Rough figures, taken from calculations and perturbed at random

When a pair made of Sr substituting for Zr and La substituting for Zr (SrZr–LaZr) in monoclinic zirconium(IV) oxide is calculated with approximate hybrid DFT (HSE06) (remark: the host may rearrange around La_Zr–Sr_Zr(0); the host may rearrange around La_Zr–Sr_Zr(-1)), the acceptor ionization energy (0/-) is 0.13 eV. We ran approximate hybrid DFT (HSE06) on Ga on Al's site next to interstitial N in wurtzite AlN (P63mc) and found that its acceptor ionization energy (0/-) is 2.82 eV. We ran approximate hybrid DFT (HSE06) on a pair made of Ga substituting for Si and Cl substituting for C (GaSi–ClC) in 4H-carborundum and found that its acceptor ionization energy (0/-) is 2.99 eV. When a pair made of Ta substituting for Hf and Al substituting for Hf (TaHf–AlHf) in o-hafnium(IV) oxide (#29) is calculated with approximate hybrid DFT (HSE06) (remark: some electrons of Al_Hf–Ta_Hf(-3) may be the host's own; some electrons of Al_Hf–Ta_Hf(-4) may be the host's own; Al_Hf–Ta_Hf(-4) may not be converged), the (3-/4-) charge transition level above the VBM is 5.18 eV.